Machine-learning estimates, not calculations

rhombohedral KLuS₂ (101̄4)/tetragonal InGaAs₂ (112) [zincblende (110)] / surrogate r²SCAN+rVV10 / work of separation per unit area: 0.55 J m⁻²
Pm-3m CoGa(110) on Pnma Co2Si(001) / surrogate r²SCAN+rVV10 / work of separation per unit area: 3.27 J m⁻²
P-3m1 Ho2O2Se(0001) on Fm-3m Rb2Te(111) / surrogate r²SCAN+rVV10 / work of separation per unit area: 0.18 J m⁻²
Ir (001) on YF₃ (111) / surrogate r²SCAN+rVV10 (remark: this method failed a lab check: a work of adhesion's change between two substrates) / interface separation energy: 0.66 J m⁻²
hexagonal AuSn (101̄0)/anticotunnite Cs₂S (001) / surrogate r²SCAN+rVV10 (remark: this method failed a lab check: work of separation) / work of separation per unit area: 0.76 J m⁻²
tetragonal WSi₂ (101)/cubic V₃Si (111) / surrogate r²SCAN+rVV10 / work of separation per unit area: 4.3 J m⁻²
B32 LiGa (110)/rhombohedral HgIn (101̄4) / surrogate r²SCAN+rVV10 / work of separation per unit area: 1.31 J m⁻²
cubic Yb (110)/tetragonal YSi₂ (103) / surrogate r²SCAN+rVV10 / work of separation per unit area: 1.86 J m⁻²
rhombohedral Bi₂GeTe₄ (0001)/rhombohedral Bi₂Te₃ (0001) / surrogate r²SCAN+rVV10 / work of separation per unit area: 0.31 J m⁻²
Zr (0001) on MoB (112) / surrogate r²SCAN+rVV10 (remark: this method has passed no lab check, and failed one on pairs that react) / interface separation energy: 4.38 J m⁻²
I4/m Ti5Se4(100) on P-6m2 NbN(10-10) / surrogate r²SCAN+rVV10 / work of separation per unit area: 0.74 J m⁻²
rutile-type RuO₂ (110)/rhombohedral AgScO₂ (011̄2) / surrogate r²SCAN+rVV10 (remark: this method failed a lab check: work of separation) / work of separation per unit area: 1.81 J m⁻²
CsCl-type TbMg (100)/K2NiF4-type Ba₂ZrS₄ (101) / surrogate r²SCAN+rVV10 (remark: this method failed a lab check: work of separation) / work of separation per unit area: 1.98 J m⁻²
cubic CaO (100)/chalcopyrite MgGeP₂ (101) / surrogate r²SCAN+rVV10 / work of separation per unit area: 0.65 J m⁻²
I4/mmm Pt2Si(112) on P42/mnm TaO2(110) / surrogate r²SCAN+rVV10 / work of separation per unit area: 1.48 J m⁻²
P4/nmm TaMoN(001) on Pnma CoB(110) / surrogate r²SCAN+rVV10 / work of separation per unit area: 2.41 J m⁻²
NaCl-type TbN (100)/cubic MgSe (100) / surrogate r²SCAN+rVV10 / work of separation per unit area: 0.66 J m⁻²
I4/mcm Nb5Ge3(110) on Fm-3m ZrO2(110) / surrogate r²SCAN+rVV10 (remark: this method failed a lab check: work of separation) / work of separation per unit area: 2.32 J m⁻²
Fm-3m Cs2SnCl6(110) on F-43m GaSb(110) / surrogate r²SCAN+rVV10 / work of separation per unit area: 0.22 J m⁻²
hexagonal Pt₂Ge (101̄1)/tetragonal Nb₃Si₂ (100) / surrogate r²SCAN+rVV10 / work of separation per unit area: 4.2 J m⁻²
full-Heusler Co₂FeGa (111)/trigonal BiPO₄ (0001) / surrogate r²SCAN+rVV10 (remark: this method failed a lab check: work of separation) / work of separation per unit area: 1.55 J m⁻²
Cmcm CaTi2O4(001) on P63/mmc TiSe(10-10) / surrogate r²SCAN+rVV10 / work of separation per unit area: 0.92 J m⁻²
hexagonal Pt₂B (101̄0)/orthorhombic MoGe₂ (100) / surrogate r²SCAN+rVV10 / work of separation per unit area: 3.11 J m⁻²
cubic FeCo (110)/γ-Mg₂GeO₄ (110) / surrogate r²SCAN+rVV10 (remark: this method failed a lab check: work of separation) / work of separation per unit area: 1.81 J m⁻²
Ce(111) on CoSi(110) (FeSi structure) / surrogate r²SCAN+rVV10 (remark: this method has passed no lab check, and failed one on pairs that react) / interface separation energy: 3.2 J m⁻²
R32 Ni3Se2(01-12) on P4/mmm TiAlN2(001) [rock salt (100)] / surrogate r²SCAN+rVV10 / work of separation per unit area: 1.18 J m⁻²
cubic ZnS (110)/NaCl-type KH (100) / surrogate r²SCAN+rVV10 / work of separation per unit area: 0.42 J m⁻²
cubic Laves phase MgCu₂ (110)/monoclinic As₂S₃ (010) / surrogate r²SCAN+rVV10 (remark: this method failed a lab check: work of separation) / work of separation per unit area: 1.41 J m⁻²
Im-3m W(110) on Fmmm Rb2P3(001) / surrogate r²SCAN+rVV10 (remark: this method failed a lab check: work of separation) / work of separation per unit area: 0.48 J m⁻²
orthorhombic PdGe (011)/Cu3Au-type NbIr₃ (100) / surrogate r²SCAN+rVV10 / work of separation per unit area: 3.55 J m⁻²
tetragonal Ti₃Ge (110)/body-centered cubic Nb (100) / surrogate r²SCAN+rVV10 / work of separation per unit area: 3.64 J m⁻²
TiSi₂ (021) [Cmcm]/cubic BeS (110) / surrogate r²SCAN+rVV10 (remark: this method failed a lab check: work of separation) / work of separation per unit area: 0.49 J m⁻²